Machine-learning estimates, not calculations

formula; method; remark; separation work [J m⁻²]
fcc Co (100)/LuPd (100) interface; ML-estimated r2SCAN+rVV10; -; 3.64
Li (110)/BaF₂ (110) interface; ML-estimated r2SCAN+rVV10; this method failed a lab check: work of separation; 0.66
Cmc21 Rb2Se3(010) on P42/nmc Zn3P2(001); ML-estimated r2SCAN+rVV10; -; 0.74
Pnma IrSi(011) on P-3m1 Ta2C(0001); ML-estimated r2SCAN+rVV10; -; 4.51
TaN (112̄0) [P6̄2m]/MgSe₂ (100) interface; ML-estimated r2SCAN+rVV10; this method failed a lab check: work of separation; 0.89
Fe₃Al₂Si₄ (001)/Tm (101̄0) interface; ML-estimated r2SCAN+rVV10; -; 3.7
Cu₂SnTe₃ (121)/BaGeO₃ (001) interface; ML-estimated r2SCAN+rVV10; this method failed a lab check: work of separation; 0.59
ThGe (100)/rhombohedral Ga₂O₃ (101̄1) interface; ML-estimated r2SCAN+rVV10; this method failed a lab check: work of separation; 2.44
P-421c Pd4Se(110) on Cmcm ZrSi2(001); ML-estimated r2SCAN+rVV10; -; 4.1
Cr (100)/WSe₂ (0001) interface; ML-estimated r2SCAN+rVV10; this method failed a lab check: work of separation; 0.93
Im-3m Ta(110) on P63/mmc ScTe(10-10); ML-estimated r2SCAN+rVV10; -; 1.45
Fm-3m SrSe(100) on F-43m BP(110); ML-estimated r2SCAN+rVV10; -; 0.41